formula & symmetry & case & method & remark & result \\
\hline
Mg$_{5}$Ta$_{4}$O$_{15}$ & P1, No. 1 & - & ML-HSE06 hybrid DFT & - & predicted E$_{g}$ 5.26 eV \\
TaFeRh$_{2}$ & P4/mmm, No. 123 & - & ML-r2SCAN meta-GGA & - & bare plasma frequency ω$_{pl}$ 4.74 eV \\
HoRh2Ge2 & I4/mmm & - & ML-r2SCAN meta-GGA & - & bulk resistivity at room temperature 25.6 μΩ·cm \\
AlPSe$_{2}$S$_{2}$ & P222, No. 16 & beryllium on the aluminum site (Be$_{\mathrm{Al}}$) & ML-HSE06 hybrid DFT & further charges may be stable & (1-/0) CTL above the VBM 0.65 eV \\
Rh & P6$_{3}$/mmc, No. 194 & Ti at infinite dilution & ML-r2SCAN meta-GGA & - & ΔH$_{sol}$ (elemental solute reference) -2.66 eV \\
Pb$_{2}$O$_{3}$ & R$\bar{3}$, No. 148 & nitrogen on the oxygen site (N$_{\mathrm{O}}$) & ML-r2SCAN+rVV10 with HSE06 band edges & further charges may be stable & (1-/0) CTL above the VBM 0.96 eV \\
GaNbO$_{4}$ & P2/c, No. 13 & - & ML-r2SCAN meta-GGA & - & electronic dielectric constant 4.99 \\
HfTiO$_{4}$ & I4$_{1}$/a, No. 88 & bromine on the oxygen site (Br$_{\mathrm{O}}$) & ML-r2SCAN with HSE06 band edges & further charges may be stable & (0/1+) CTL above the VBM 3.90 eV \\